Machine-learning estimates, not calculations

With ML-predicted r2SCAN+rVV10, we obtain for Fm-3m Ag(111) on R32 Ni3Se2(10-11) a work of interfacial separation of 1.25 J m-2.
With ML-predicted r2SCAN+rVV10, we obtain for cubic Au(110) grown on cubic BN(110) (remark: this method failed a lab check: work of separation) a work of interfacial separation of 0.8 J m-2.
With ML-predicted r2SCAN+rVV10, we obtain for trigonal MgBe2N2(0001) grown on tetragonal Bi2O2Se(103) a work of interfacial separation of 0.78 J m-2.
Calculations on La(111) on Mo2C(110) (ζ-Fe2N structure) with ML-predicted r2SCAN+rVV10 (remark: this method has passed no lab check, and failed one on pairs that react) yield a work of separation (WoS) of 3.34 J m-2.
Calculations on orthorhombic VB(001) grown on orthorhombic Nb2B3(010) with ML-predicted r2SCAN+rVV10 yield a work of interfacial separation of 4.55 J m-2.
With ML-predicted r2SCAN+rVV10, we obtain for tetragonal NbP(101) grown on rhombohedral KNO3(11-20) (remark: this method failed a lab check: work of separation) a work of interfacial separation of 0.96 J m-2.
Calculations on Pnma SrNbO3(100) on I41/amd WB(001) with ML-predicted r2SCAN+rVV10 yield a work of interfacial separation of 2.45 J m-2.
With ML-predicted r2SCAN+rVV10, we obtain for tetragonal Mo5Ge3(110) grown on hexagonal NbGe2(0001) a work of interfacial separation of 3.61 J m-2.
With ML-predicted r2SCAN+rVV10, we obtain for tetragonal TiAl(001) grown on cubic BaMoO3(110) a work of interfacial separation of 3.37 J m-2.
With ML-predicted r2SCAN+rVV10, we obtain for cubic HoTl(111) grown on hexagonal Ti2GaN(0001) a work of interfacial separation of 3.02 J m-2.
With ML-predicted r2SCAN+rVV10, we obtain for cubic InP(111)B grown on orthorhombic Ag2BaSnSe4(010) a work of interfacial separation of 0.8 J m-2.
Calculations on hexagonal MgB2(10-11) grown on tetragonal MoSi2(101) with ML-predicted r2SCAN+rVV10 yield a work of interfacial separation of 3.97 J m-2.
Calculations on cubic SrMg(100) grown on hexagonal LiPd(10-10) with ML-predicted r2SCAN+rVV10 yield a work of interfacial separation of 2.82 J m-2.
Calculations on orthorhombic PbO(100) grown on trigonal HfS2(0001) with ML-predicted r2SCAN+rVV10 yield a work of interfacial separation of 0.29 J m-2.
With ML-predicted r2SCAN+rVV10, we obtain for cubic TiRe(111) grown on monoclinic BiO2(111) (remark: this method failed a lab check: work of separation) a work of interfacial separation of 6.83 J m-2.
With ML-predicted r2SCAN+rVV10, we obtain for Pca21 ZrO2(100) on Fd-3m Lu2Ti2O7(100) a work of interfacial separation of 1.73 J m-2.
Calculations on Ag(111)/WSi2(110) (molybdenum disilicide structure) with ML-predicted r2SCAN+rVV10 (remark: this method has passed no lab check, and failed one on pairs that react) yield a work of separation (WoS) of 2.28 J m-2.
With ML-predicted r2SCAN+rVV10, we obtain for cubic SmRh(110) grown on hexagonal YB2(10-11) a work of interfacial separation of 2.66 J m-2.
Calculations on hexagonal Pt2Si3(0001) grown on trigonal BaMg2As2(0001) with ML-predicted r2SCAN+rVV10 (remark: this method failed a lab check: work of separation) yield a work of interfacial separation of 1.53 J m-2.
With ML-predicted r2SCAN+rVV10, we obtain for tetragonal Mo2N(001) grown on tetragonal RuO2(100) a work of interfacial separation of 3.63 J m-2.
Calculations on hexagonal Os(10-10) grown on orthorhombic PtGe(001) with ML-predicted r2SCAN+rVV10 yield a work of interfacial separation of 3.54 J m-2.
With ML-predicted r2SCAN+rVV10, we obtain for Fm-3m TbAs(100) on Imm2 Cu2SnTe3(010) a work of interfacial separation of 0.57 J m-2.
With ML-predicted r2SCAN+rVV10, we obtain for P42/mnm V8N(110) on R-3m CuGaO2(01-12) (remark: this method failed a lab check: work of separation) a work of interfacial separation of 2.82 J m-2.
With ML-predicted r2SCAN+rVV10, we obtain for hexagonal SrAgP(10-12) grown on cubic KCl(100) a work of interfacial separation of 0.46 J m-2.
Calculations on cubic Ni(110) grown on orthorhombic SrZrO3(001) with ML-predicted r2SCAN+rVV10 (remark: this method failed a lab check: work of separation) yield a work of interfacial separation of 2 J m-2.
With ML-predicted r2SCAN+rVV10, we obtain for hexagonal ScB2(11-20) grown on tetragonal ZnAl2Se4(100) (remark: this method failed a lab check: work of separation) a work of interfacial separation of 1.41 J m-2.
With ML-predicted r2SCAN+rVV10, we obtain for monoclinic TaAs2(10-1) grown on orthorhombic Cu3Al(100) a work of interfacial separation of 1.82 J m-2.
With ML-predicted r2SCAN+rVV10, we obtain for orthorhombic W2C(101) grown on cubic CsAu(110) (remark: this method failed a lab check: work of separation) a work of interfacial separation of 1.55 J m-2.
With ML-predicted r2SCAN+rVV10, we obtain for R-3m PtTe(0001) on P4/nmm CaHI(001) (remark: this method failed a lab check: work of separation) a work of interfacial separation of 0.24 J m-2.
With ML-predicted r2SCAN+rVV10, we obtain for cubic LuPd(100) grown on cubic LaSn3(100) a work of interfacial separation of 3.01 J m-2.
With ML-predicted r2SCAN+rVV10, we obtain for Fm-3m CsF(100) on R-3m KYS2(10-14) a work of interfacial separation of 0.69 J m-2.
Calculations on P-3m1 Ti2O(0001) on P-3m1 La2O2S(01-11) with ML-predicted r2SCAN+rVV10 (remark: this method failed a lab check: work of separation) yield a work of interfacial separation of 1.85 J m-2.